Calculated results with some random noise added

{"formula": "wurtzite GaN", "sg": "P63mc", "case": "C on N's site next to interstitial Ga", "xc": "approximate HSE", "transition level ε(2+/0) measured from the VBM [eV]": 2.61}
{"formula": "4H-SiC", "case": "carbon–fluorine defect pair (C_Si–F_C)", "xc": "approximate HSE", "E_b ((C_Si–F_C) (q = 0) from C_Si (q = 0) + F_C (q = 0), positive means attraction) [eV]": 2.16}